Learned estimates of DFT results.

We ran ML-GW (G0W0@r2SCAN) on Ca4Nb2O9 (space group P-1, triclinic) and found that its predicted E_g (direct) is 5.44 eV.

When YSc2Bi3Pd3 (space group R3m) is calculated with ML-r2SCAN+rVV10, the unscreened Drude plasma frequency ħω_p is 1.40 eV.

When C13H14N2O4S2 (space group P21) is calculated with ML-HSE06 hybrid DFT, the predicted E_g (direct) is 4.69 eV.

When Ag4F7In (space group I-4m2, tetragonal) is calculated with ML-r2SCAN+U shifted to the HSE06 gap, the coefficient of direct absorption for 589 nm light is 0.1 per μm.

We ran ML-r2SCAN+U on the FeGeK2O4(110) surface (space group Pmn21, orthorhombic) (from the bulk band edges) and found that its electron affinity is 0.79 eV.

We ran ML-r2SCAN+U+rVV10 on caesium chromium tribromide (space group C2/c, monoclinic) and found that its energy separation to the next conduction band of the same spin is 0.10 eV.

When Sr20Ca3Mg2Zn25 (space group Amm2) is calculated with ML-r2SCAN meta-GGA, the B/G is 1.81.

We ran ML-r2SCAN+rVV10 on K2AlInSe2S2 (space group P-1) (at 300 K) and found that its ρc_v is 1.38 MJ/(m³ K).